Estimated by a model fitted to DFT

| crystal | theory | work of separation per unit area [J/m2] |
|---|---|---|
| I41/a SrMoO4(001) on Pnma LaCrO3(001) | surrogate r²SCAN+rVV10 | 1.01 |